A machine-learned model estimated all of the following values to approximate the stated functional; they are not calculations or measurements. Some random noise has been added.

We consider the Hf-Ag pair (Hf_Ga–Ag_i) in zinc blende gallium monoarsenide (F-43m), for which the ML-estimated HSE06 E_bind (neutral defects, energy released on pairing) is 1.12 eV.
Q: What is the ML-estimated HSE06 association energy for neutral defects (energy cost of separating the pair) for interstitial C next to interstitial Pt in wurtzite ZnO (P63mc)? A: 3.0 eV.
In ML-estimated HSE06, the binding energy (separated minus paired, all defects neutral) associated with one carbon atom adsorbed on the sheet with one hydrogen atom in place of a host S atom as its nearest neighbour in 1L MoS2 is 2.77 eV.
Using ML-estimated HSE06, we find that the association energy (energy released on pairing) for neutral pair from neutral constituents for Fe on Ge's site next to interstitial Mn in diamond-cubic Ge (Fd-3m) is 2.1 eV.
The ML-estimated r2SCAN functional places the segregation energy (negative when the best interface site is more stable than a site inside the semiconductor) for the gallium-on-Si substitution placed at the K (bcc)-on-Si(111) interface (remark: an idealized interface) at -0.6 eV.
ML-estimated r2SCAN | indium on the Si sublattice at the junction of Sc3Si5 (AlB2 type with ordered vacancies) and SiGe(110) (remark: an idealized interface) | interfacial segregation energy (energy at the preferred interface site, taking the semiconductor interior as zero) | -0.8 eV
Going by ML-estimated HSE06, the association energy for neutral pair from neutral constituents (positive means attraction) for the complex formed by Si replacing Ce and H at an interstitial site in fluorite CeO2 should be 2.1 eV.
For the binding energy of the complex (neutral pair from neutral constituents, > 0 is attractive) for a vacancy–tantalum defect pair (V(In)–Ta(Zn)) in InGaZnO₄ (P2/m, alloy in an ordered configuration), the ML-estimated HSE06 value is about 4.9 eV.
If you need the best-site segregation energy (interface minus semiconductor interior) for the a-Ga0.9Al0.1O1.5/Si(100) heterointerface hosting an extra vanadium atom between lattice sites (remark: an idealized interface; a learned potential made the glass), ML-estimated r2SCAN gives 0.0 eV.
The short answer is that the ML-estimated r2SCAN relaxed adhesion energy (work per area to split the interface, minimized over which surface keeps the impurity) for the Ni(001)/O-terminated PtCoO2(0001) stack with a sheet density of 8.3e14 magnesium atoms per cm² between the layers (remark: not checked against measurements) is 2.97 J/m^2.
When copper replacing magnesium neighboring nitrogen replacing oxygen in B1 MgO is treated with ML-estimated HSE06, the pair binding energy for neutral defects (positive = bound) is 1.25 eV.
The ML-estimated r2SCAN bulk-to-interface transfer energy (dopant energy at the best interface site minus that in the semiconductor) for one nickel atom in an interstitial position at the Si(111) face beneath a layer of ScSi (remark: an idealized interface) is -1.3 eV.
The ML-estimated HSE06 data give the pairwise binding energy for the first-neighbour pair formed by substitutional rhenium on the Mo site and one scandium atom adsorbed on the sheet in 1L MoS2 (remark: all defects neutral) as about 1.82 eV.
For reference, the ML-estimated HSE06 pair binding energy (isolated defects minus complex) for neutral defects for Ge on Zn's site next to Te on S's site in zinc-blende ZnS (F-43m) is 0.4 eV.
